# ML estimates (not calculations)

We ran ML-r2SCAN+rVV10 on Cs₃KCd₂Cl₈ (P3̄m1, trigonal) and found that its effective mass of holes is 5.4 m_e.

When the SrₓCa₁₋ₓTiO₃ (x = 0.5)/SrTiO₃ heterojunction grown on Sr₀.₅Pb₀.₅TiO₃(001) is calculated with an ML model of a dielectric-dependent hybrid with spin–orbit coupling (remark: this method failed a lab check), the hole barrier from Sr₀.₅Ca₀.₅TiO₃ into SrTiO₃ is -0.09 eV.

When Ibam SiSe2(110) on Pnma BaCu2Se2(001) is calculated with ML-r2SCAN+rVV10 (remark: this method failed a lab check), the ideal work of separation is 0.35 J/m².

We ran ML-DFT (r2SCAN) on K₂Rb₄NbPO₈ (P1̄, triclinic) and found that its me* is 0.58 m_e.

When BiNi₄Ga₂ (P4₂/mnm, tetragonal) is calculated with ML-DFT (r2SCAN), the unscreened plasma frequency is 3.92 eV.

We ran ML-DD-RSH-CAM with spin-orbit coupling on K₂ZnHfSeS₃ (P1, triclinic) and found that its predicted energy band gap is 4.14 eV.

When a (0001)-oriented Cd₂HfSi surface (P6₃/mmc, hexagonal) is calculated with ML-DFT (r2SCAN), the meta-GGA (r2SCAN) adsorption energy for *S is -0.89 eV.

When TiAlAu14 (P4/mmm) is calculated with ML-DFT (r2SCAN), the unscreened plasma frequency is 4.52 eV.

We ran ML-r2SCAN+rVV10 with HSE06 band edges on monolayer PtSe2 on Ag(110) (remark: this method failed a lab check) and found that its n-type SBH is 0.70 eV.

When BaZn2GaSn (I4mm) is calculated with ML-DFT (r2SCAN), the compression modulus is 51.2 GPa.

We ran ML-DFT (r2SCAN) on a (202̄5)-oriented Y₂HfIr₃ surface (R3̄m, rhombohedral) and found that its work function Φ is 3.33 eV.

We ran ML-r2SCAN+rVV10 with HSE06 band edges on the point defect Oᵢ in SrAsO₃F (P2₁/c, monoclinic) (optimal growth conditions for forming the defect) (remark: further charges may be stable) and found that its formation energy (EF = Eg/2) is 2.73 eV.

We ran ML-r2SCAN with HSE06 band edges on a film of YRh₅ on 4H-SiC(0001̄) (remark: this method failed a lab check) and found that its n-type SBH is 1.08 eV.

When a (0 0 1)-oriented Sr₃Ac₂UN₆ surface (C2/m, monoclinic) is calculated with ML-DFT (r2SCAN), the specific surface energy is 0.81 J/m².

We ran ML-HSE06 with spin–orbit coupling on the GaAs₁₋ₓSbₓ (x = 0.5625)/InP heterojunction grown on InP(110) (remark: this method failed a lab check) and found that its hole barrier from GaAs₀.₄₃₇₅Sb₀.₅₆₂₅ into InP is 0.89 eV.

When P-3m1 ThCu2P2(0001) on R-3m CuGaO2(11-20) is calculated with ML-r2SCAN+rVV10 with HSE06 band edges, the hole barrier from ThCu₂P₂ into CuGaO₂ is 0.80 eV.

When K0.5Na0.5Ta0.5Nb0.5O3/CaHfO3 on Ba0.5Sr0.5Sn0.5Ge0.5O3(001) is calculated with an ML model of a dielectric-dependent hybrid with spin–orbit coupling (remark: this method failed a lab check), the electron barrier from K₀.₅Na₀.₅Ta₀.₅Nb₀.₅O₃ into CaHfO₃ is 2.99 eV.

When a (1 1 3)-oriented CdSb₂Br₂ surface (P4/mmm, tetragonal) is calculated with ML-DFT (r2SCAN), the ionisation energy is 5.28 eV.

We ran ML-r2SCAN+rVV10 on Rb₂PtCl₆(111) with a HfMo₂(111) overlayer (remark: this method failed a lab check) and found that its ideal work of separation is 2.05 J/m².

When Fm-3m CaO(100) on I41/amd TaBO4(110) is calculated with ML-r2SCAN+rVV10 with HSE06 band edges, the hole barrier from CaO into TaBO₄ is 3.36 eV.

When amorphous Al₂O₃-HfO₂-ZrO₂ (molar ratio 33.3:33.3:33.3) is calculated with ML-r2SCAN+rVV10 (remark: a learned potential made the glass), the ρ is 5.68 g/cm3.

We ran ML-r2SCAN+rVV10 with HSE06 band edges on Pnma SrZnO2(100) on P42/mnm SnO2(100) and found that its hole barrier from SrZnO₂ into SnO₂ is 2.27 eV.

When the (100) surface of PbVO3Br (Pnma) is calculated with ML-r2SCAN+rVV10, the ionisation energy is 6.71 eV.

When Sr at infinite dilution in face-centered cubic platinum is calculated with ML-DFT (r2SCAN), the ΔH_sol (elemental solute reference) is -0.43 eV.